# A fitted model's guesses (not simulated directly)

Within ML-r2SCAN meta-GGA, CaCo2P2 (I4/mmm) (remark: without LO-TO splitting) is found to have a highest zone-center phonon of 385 cm-1. Within ML-r2SCAN with HSE06 band edges, HfSn on Si(111), with segregated Pt (remark: this method failed a lab check) is found to have an electron barrier of 0.4 eV. Within ML-r2SCAN meta-GGA, glassy Ge13In7Se68Te12 (remark: a learned potential made the glass) is found to have a static dielectric constant of 13. Within ML-r2SCAN meta-GGA, glassy 61.6TiO2–20.5ZrO2–8.1Al2O3–9.7GeO2 (mol%) (remark: a learned potential made the glass) is found to have a static dielectric constant of 22. a HfRh2Zn(111) slab (Fm-3m) was studied in ML-r2SCAN meta-GGA, where its work function equals 4.4 eV. Within ML-r2SCAN+rVV10, the (11-20) surface of Hf3Mg9Al8Ag10 (R3m) is found to have a work function of 4.1 eV. Within ML-r2SCAN+rVV10, Rb4SeF2 (P21/c) is found to have an electron effective mass of 0.4 m_e. AlAs/InGaP (In content 75%), (001) orientation, at the in-plane lattice constant of AlP0.25Sb0.75 was studied in ML-HSE06 with spin–orbit coupling (remark: this method failed a lab check), where its hole barrier from the first layer into the second equals 0.0 eV.